Machine-learning estimates for possibly hypothetical materials

Formula & Symmetry & Method & Permittivity at 633 nm (ε2) \\
\hline
Ga$_3$Ni$_4$Ta$_2$ & P-3m1 & ML-r²SCAN & 19.4 \\
BaIrSi$_2$ & Cmcm & ML-r²SCAN & 10.8 \\
Nb2Zn2Fe2Sn & C2/c & ML-r²SCAN & 25.0 \\
Al$_4$BiSe$_2$Te & P2/m & ML-r²SCAN+rVV10 & 6.0 \\
BiO$_4$Tc & Cmcm & ML-r²SCAN & 3.1 \\
GaNi$_2$Sc$_2$ & Cmmm & ML-r²SCAN & 16.4 \\
AlGeLa$_2$Pd$_6$ & C2/m & ML-r²SCAN & 18.0 \\
InZr$_3$ & Imm2 & ML-r²SCAN & 23.1 \\
InPtSr & C2/m & ML-r²SCAN & 13.3 \\
Rh$_9$TaY$_2$ & P4/mmm & ML-r²SCAN & 23.3 \\
Ni$_6$S$_2$Si & R-3m & ML-r²SCAN & 20.4 \\
As$_{13}$Ca$_2$Ga$_3$HfTh & P2/m & ML-r²SCAN & 13.8 \\
BaBiGeRh & P4/nmm & ML-r²SCAN+rVV10 & 10.3 \\
SrCaAl13Pd6Au2 & P-3m1 & ML-r²SCAN & 11.6 \\
MgGa4 & Fm-3m & ML-r²SCAN & 23.3 \\
ordered BaIn$_{1.5}$Ga$_{2.5}$ & Pbcn & ML-r²SCAN & 28.8 \\